| crystal | symmetry | case | method | remark | result |
|---|---|---|---|---|---|
| amorphous SiO<sub>2</sub>–HfO<sub>2</sub> dielectric stack incorporating a layer of Ce–Ge–O with cation fractions of 75% Ce and 25% Ge | - | - | ML-DFT (r2SCAN) | a learned potential made the glass; this method failed a lab check; the HfO2 is largely crystalline | V<sub>t</sub> shift -0.467 V |
| Sn<sub>3</sub>GeSe<sub>4</sub> | Pm, no. 6 | I<sub>Se</sub>, optimal growth conditions for forming the defect | ML-r2SCAN+rVV10 with HSE06 band edges | further charges may be stable | defect formation energy with E<sub>F</sub> halfway between the VBM and CBM 1.14 eV |
| melt-quenched amorphous HfNbMgAlO<sub>x</sub> (Hf:Nb:Mg:Al = 59:19:13:9) | - | - | ML-r2SCAN+rVV10 | a learned potential made the glass | formation energy relative to the pure elements -3.43 eV/atom |
| melt-quenched amorphous SiC (atomic ratio Si:C = 4:96, density 2.103 g/cm³) | - | - | ML-r2SCAN+rVV10 | a learned potential made the glass | formation energy relative to the pure elements 0.57 eV/atom |